The numbers that follow are not calculations or measurements: all are machine-learned estimates of what the specified method would give. Some random noise has been added.

The ML-predicted HSE06 functional places the binding energy Eb for neutral pair from neutral constituents (energy released on pairing) for the (Al_i–Ga_Hf) defect complex in hafnon (hafnium silicate) at about 7.0 eV.
Method: ML-predicted r2SCAN; property: separation energy per unit area (after relaxation, impurity kept on the side that minimizes the energy); structure: the Co (0001)/WSi<sub>2</sub> (001) (molybdenum disilicide type) junction incorporating C at 8.1 atoms per nm² (remark: not checked against measurements); value: 3.3 J m⁻².
Here the relaxed separation energy per unit area for the Zn (0001)/NbB (111) (CrB type) junction incorporating C at a dose of 8.5e14 cm^-2 (remark: this method has passed no lab check, and failed one on pairs that react) is given by ML-predicted r2SCAN+rVV10 as about 0.9 J m⁻².
Based on ML-predicted HSE06, the binding energy (positive if they attract) (between neutral defects) for Co on Ge's site next to interstitial Mn in alpha-quartz GeO2 (P3121) is estimated at 5.6 eV.
If ML-predicted r2SCAN+rVV10 is used for In (101) on ZrC (001) (rock salt type) with 7.2e14 S atoms per square centimetre trapped beneath the film (remark: this method has passed no lab check, and failed one on pairs that react), the resulting separation energy per unit area (after relaxation, impurity kept on the side that minimizes the energy) is 0.5 J m⁻².
The predicted relaxed film-substrate work of separation for a layer of Au (001) on a substrate of Sc<sub>2</sub>O<sub>3</sub> (110) (bixbyite type) with F at 0.88 monolayer coverage sandwiched between them (remark: this method failed a lab check: a work of adhesion's change between two substrates), using ML-predicted r2SCAN+rVV10, is about 1.8 J m⁻².
[ML-predicted HSE06] The total binding energy (fully separated minus clustered, neutral charge states throughout) for a dopant-vacancy complex of composition Zn2B2V in diamond-cubic Ge (Fd-3m) is about 1.9 eV.
The ML-predicted r2SCAN prediction for the interface segregation energy (referenced to the dopant inside the semiconductor, negative if the best interface site attracts it) of one Al atom in place of a host Si atom located at the Si (110)/LaSn<sub>3</sub> boundary (remark: an idealized interface) is -1.90 eV.
We consider the Sn (100)/PtSi (111) (MnP type) boundary decorated with 1.14 ML of Si (remark: not checked against measurements), for which the ML-predicted r2SCAN work of adhesion (energy per area to part the interface into relaxed surfaces, leaving the impurity where the energy is lower) is 0.77 J m⁻².
Note on the defect in diamond cubic elemental silicon made by adding an extra Ti atom between lattice sites to the vacancy-centred P2V cluster: interstitial trapping energy (energy before capture minus energy after, neutral charge states throughout) with ML-predicted HSE06 is 3.02 eV.
Q: What is the ML-predicted HSE06 binding energy for neutral defects (positive = bound) for vanadium on Cu's site next to interstitial Au in Cu2O (Pn-3m)? A: about 2.56 eV.
